Estimated by a model fitted to DFT

| Compound | Method | Remark | Work of separation [J/m²] |
|---|---|---|---|
| P4/nmm BaHCl (001)/Fm-3m ZrO2 (111) stack | ML-r2SCAN+rVV10 | - | 0.39 |
| Fd-3m LaRh2 (110)/R-3m SrCN2 (01-12) stack | ML-r2SCAN+rVV10 | this method failed a lab check: work of separation | 1.2 |
| Fd-3m Bi2Ir2O7 (100)/I4_1/amd WB (001) stack | ML-r2SCAN+rVV10 | - | 2.35 |
| Pm-3m AuZn (100)/P-3m1 Ho2O2Se (01-11) stack | ML-r2SCAN+rVV10 | this method failed a lab check: work of separation | 1.2 |
| R32 Ni3Se2 (10-11)/I4/mmm MoSi2 (001) stack | ML-r2SCAN+rVV10 | - | 1.86 |
| P6_3/mmc InGaO3 (0001)/I4_1/a BaMoO4 (101) stack | ML-r2SCAN+rVV10 | - | 0.62 |
| Pnma ZrGe (001)/P-3m1 MgAl2C2 (0001) stack | ML-r2SCAN+rVV10 | this method failed a lab check: work of separation | 1.4 |
| R-3m Bi (01-15)/P6_3mc CdBr2 (0001) stack | ML-r2SCAN+rVV10 | this method failed a lab check: work of separation | 0.18 |
| Fd-3m LaPt2 (110)/Pcca BiGaO3 (001) stack | ML-r2SCAN+rVV10 | this method failed a lab check: work of separation | 1.92 |
| P-6m2 WN (10-10)/P-4m2 InGaAs2 (001) [zincblende (100)] stack | ML-r2SCAN+rVV10 | this method failed a lab check: work of separation | 0.83 |
| Pnma Co2Si (100)/Pm-3n W (110) stack | ML-r2SCAN+rVV10 | - | 5.85 |
| Pm-3m Cu3Au (100)/R-3m Sb (01-15) stack | ML-r2SCAN+rVV10 | - | 1.7 |
| Fm-3m Pt (110)/P4_2/mnm TaO2 (100) stack | ML-r2SCAN+rVV10 | - | 2.65 |
| Pnma IrSi (010)/P6_3/mmc Mg (0001) stack | ML-r2SCAN+rVV10 | - | 2.93 |
| P4/mmm FePt (001)/R-3c LaAlO3 (01-12) stack | ML-r2SCAN+rVV10 | this method failed a lab check: work of separation | 1.58 |
| P-62m Pd2Si (10-10)/C2/c ZnSiO3 (110) stack | ML-r2SCAN+rVV10 | this method failed a lab check: work of separation | 1.51 |
| Pbcn Mo2C (010)/P-31m Ta2N (0001) stack | ML-r2SCAN+rVV10 | - | 5.6 |
| P6_3/mmc Hf (0001)/C2/m TaSb2 (10-1) stack | ML-r2SCAN+rVV10 | - | 2.43 |
| Pa-3 MgSe2 (110)/F-43m TbNiSb (100) stack | ML-r2SCAN+rVV10 | - | 1.84 |
| I-42m Cu2ZnGeS4(110) on Fd-3m Ca2Ta2O7(110) | ML-r2SCAN+rVV10 | - | 0.62 |
| Pnma PtSi (011)/P4_2/mnm ZnF2 (101) stack | ML-r2SCAN+rVV10 | this method failed a lab check: work of separation | 1.12 |
| Fm-3m Xe (100)/Fm-3m MnO (100) stack | ML-r2SCAN+rVV10 | - | 0.32 |
| Pm-3m Sr3BiN (110)/I23 Bi12GeO20 (110) stack | ML-r2SCAN+rVV10 | - | 1.78 |
| Fm-3m SrS (100)/Pnnm FeSe2 (101) stack | ML-r2SCAN+rVV10 | - | 0.55 |